Machine-learning estimates, not calculations

{"formula": "β-Ga2O3", "case": "single Y atom replacing Ga immediately neighbouring substitutional La on the Ga site", "xc": "ML-HSE06", "binding energy of the complex formed via La_Ga(0) + Y_Ga(0) → La_Ga–Y_Ga(0) [eV]": 0.05}
{"formula": "hexagonal La2O3", "case": "one Na atom in an interstitial position next to C occupying one O site", "xc": "estimated HSE06", "pair binding energy (C_O(0) + Na_i(+1) → C_O–Na_i(+1)) [eV]": 0.3}
{"formula": "ZnS", "sg": "F-43m", "case": "W migration by the vacancy mechanism, zinc-blende, on Zn's site, paired with a vacancy of Zn, charge 0", "xc": "estimated HSE06", "migration barrier [eV]": 2.07}
{"formula": "hexagonal GaN", "case": "interstitial Cu next to interstitial Mn", "xc": "surrogate HSE06", "reaction energy gain for Cu_i(+2) + Mn_i(+2) → Cu_i–Mn_i(+4) [eV]": -0.99}
{"formula": "4H-SiC", "case": "Zr interstitial with charge +2", "xc": "ML-r2SCAN", "migration enthalpy [eV]": 2.33}
{"formula": "diamond cubic silicon", "case": "substitutional Al dopant neighboring a substitutional vanadium dopant", "xc": "ML-HSE", "pairing energy (energy released on pairing) for p-type limit, EF = Ev [eV]": 0.86}
{"formula": "monoclinic ZrO2", "case": "nearest-neighbor pair of a Lu atom occupying a Zr site and Ga on the Zr site", "xc": "ML-HSE06", "remark": "shallow levels aren't counted", "0/-2 level relative to the VBM [eV]": 1.37}
{"formula": "α-Al2O3", "case": "interstitial C atoms in charge state 0", "xc": "ML-predicted r2SCAN", "migration barrier [eV]": 2.7}
{"formula": "wurtzite ZnO", "sg": "P63mc", "case": "B_Zn substitutional defect paired with C at a site normally held by O at nearest-neighbour distance", "xc": "ML-predicted HSE06", "neutral binding energy [eV]": 1.8}
{"formula": "B3 AlAs", "case": "Ca on Al's site next to interstitial K", "xc": "ML-HSE06", "binding energy, neutral complex from neutral partners [eV]": 2.43}
{"formula": "fcc Pt", "case": "Re_Pt bound to a nearest-neighbour Pt vacancy", "xc": "estimated r2SCAN", "hopping barrier for long-range diffusion [eV]": 1.69}
{"formula": "Si2N2O", "sg": "Cmc21", "case": "nearest-neighbor pair of Sr replacing a Si atom and F in place of one O atom", "xc": "ML-estimated HSE06", "Fermi-level-dependent binding energy at the conduction band's bottom [eV]": -0.01}
{"formula": "SrTiO3", "sg": "I4/mcm", "case": "Mo migration by the interstitial mechanism, tetragonal, charge +2", "xc": "ML-predicted r2SCAN", "rate-limiting migration barrier [eV]": 1.75}
{"formula": "zinc-blende CdTe", "case": "Si atom occupying a Cd site beside Sb in place of one Cd atom", "xc": "ML-HSE06", "remark": "shallow levels aren't counted", "+3/+1 charge-state transition energy above the VBM [eV]": 1.01}
{"formula": "diamond-cubic Ge", "sg": "Fd-3m", "case": "S occupying one Ge site as a nearest neighbour of Te at a site normally held by Ge", "xc": "ML-HSE06", "binding energy when E_F lies at the conduction band's bottom [eV]": 1.67}
{"formula": "bixbyite Y2O3", "case": "one O atom in an interstitial position directly beside I substituting for O", "xc": "ML-predicted HSE06", "remark": "shallow levels aren't counted", "transition level above valence band (+4/+3) [eV]": 0.02}
{"formula": "cuprite Cu2O", "case": "Fe on Cu's site next to interstitial Li", "xc": "ML-HSE06", "remark": "shallow levels aren't counted", "charge transition level (+2/+1) below the conduction band minimum [eV]": 1.43}
{"formula": "anatase TiO2", "case": "nearest-neighbor pair of Mo on the Ti site and substitutional Ba on the Ti sublattice", "xc": "ML-estimated HSE06", "remark": "shallow levels aren't counted", "+3/+2 ionization level above the VBM [eV]": 0.73}
{"formula": "wurtzite BeO", "case": "substitutional F on the O sublattice diffusing with a O vacancy in the +1 charge state", "xc": "ML-HSE06", "migration barrier [eV]": 4.95}
{"formula": "polar orthorhombic HfO2", "case": "silver in place of one hafnium atom next to sodium in place of one hafnium atom", "xc": "ML-estimated HSE06", "remark": "shallow levels aren't counted", "thermodynamic -5/-6 level above the valence band [eV]": 2.57}
{"formula": "α-CaF2", "case": "defect pair of the vanadium interstitial and a Si atom occupying a Ca lattice site", "xc": "surrogate HSE06", "remark": "shallow levels aren't counted", "charge-state transition level (-1/-2) referenced to the VBM [eV]": 8.51}
{"formula": "quartz (SiO2)", "sg": "P3221", "case": "N_O-Be_i pair", "xc": "surrogate HSE06", "remark": "shallow levels aren't counted", "thermodynamic +1/-1 level above the valence band [eV]": 6.66}
{"formula": "rutile SnO2", "case": "nearest-neighbor pair of a Zn atom occupying a Sn site and Mg substituting for Sn", "xc": "estimated HSE06", "binding energy evaluated at the conduction band's bottom [eV]": -1.52}
{"formula": "quartz-type GeO2", "case": "nearest-neighbour pair of interstitial Co and the Mg_Ge substitutional defect", "xc": "surrogate HSE06", "remark": "shallow levels aren't counted", "+2/+1 level, VBM-referenced [eV]": 1}